Estimates, from a fitted model

Columns: ML-estimated band gap [eV]; ML-estimated thermal conductivity λ [W/m·K]; ML-estimated bulk modulus B [GPa]; ML-estimated highest zone-centre phonon frequency [cm⁻¹]; ML-estimated modulus of elasticity [GPa]
Bi2CN2O2 = 2.25, 1.64, 78, 1800, 75
Y2HfMn2S9 = 1.45, 1.62, 66, 400, 76
Rb4SrCdSiSe6 = 2.60, 0.461, 22.6, 410, 27
TeCO₂ = 3.08, 3.27, 17.2, 1600, 26
Lu₀.₆₃Pr₀.₃₇VO₄ = 3.46, 5.9, 126, 910, 130
Ag0.4SePb0.6 = 0.36, 0.53, 54, 140, 50
Pt₀.₃Cu₀.₇ClO = 1.50, 4.09, 51, 670, 54
Br₀.₀₁Cl₀.₉₉F₃ = 3.92, 1.35, 9.7, 820, 16
Mg₂AsF = 2.27, 4.29, 63, 360, 90
Ag₂HgGeS₂.₄O₁.₆ = 1.97, 0.456, 43.6, 720, 40
SrLaTlSe3 = 2.23, 0.91, 35.2, 180, 52
LiB₂H₅O = 6.74, 2.55, 18.3, 2900, 27
KInSn₂Se₀.₆S₅.₄ = 2.20, 1.04, 24.0, 360, 36
CoV2BiO8 [I41/amd] = 1.46, 1.89, 95, 910, 110
In₅Cd₄KSe₁₂ = 1.70, 1.23, 28.7, 250, 35
Cs₂Zr₀.₉₇Ti₀.₀₃Cl₆ = 4.22, 0.69, 12.2, 330, 18
Er₂RbSbS₇ = 2.16, 0.82, 33.0, 400, 46
BaSr4Ga2Se8 = 2.47, 0.69, 39.6, 270, 55
Cu₁.₄₈Co₀.₅₂O = 1.94, 3.39, 104, 560, 69
Cs₂.₈₂Rb₀.₁₈Bi₂Br₉ = 2.61, 0.224, 12.1, 190, 17
Li₂O₀.₀₅S₀.₉₅ = 4.36, 8.7, 41.9, 430, 78
In₄SbS₂ = 0.71, 1.08, 40.1, 270, 51
Nd₀.₁₅La₀.₈₅AlO₃ = 5.86, 6.2, 187, 770, 270
Sr9Y3H19Br8O19 = 5.49, 1.31, 45.1, 2500, 55
SrCd₂N₂ = 1.02, 6.8, 98, 400, 140
CsBiTe3 = 0.53, 0.480, 19.9, 160, 26
DyTeI = 2.07, 1.41, 21.6, 170, 33
Cs3Bi2Sb3Te9 = 0.43, 0.497, 24.5, 150, 35
GaZn₂AgTe₄ [I4̄2m] = 1.44, 2.22, 44.7, 210, 55
BiSrAgS3 [P21/c] = 1.35, 0.52, 46.7, 270, 60
Er₂OSe₂ = 2.22, 2.01, 87, 420, 100
HfS₁.₅₄Se₀.₄₆ = 1.71, 5.7, 38.6, 320, 65